Estimates from a network trained on simulations (not calculations):

Q: What does ML-r2SCAN+rVV10 give for Ga4Sb3As (space group I-42m)?
A: The mean κ<sub>lat</sub> at 300 K with no phonon–isotope scattering (r2SCAN phonon BTE) is 23 W/(m·K).